{"compound": "Ni3Pt3Ga8", "space_group": "Immm, #71", "method": "ML-DFT (r2SCAN)", "plasma frequency [eV]": 4.79}
{"compound": "CuV", "space_group": "Pnma, #62", "method": "ML-DFT (r2SCAN)", "plasma frequency [eV]": 2.75}
{"compound": "In2IrO5", "space_group": "Pnma, #62", "method": "ML-DFT (r2SCAN)", "plasma frequency [eV]": 1.10}
{"compound": "NbAuPt2", "space_group": "Pmmn, #59", "method": "ML-DFT (r2SCAN)", "plasma frequency [eV]": 4.09}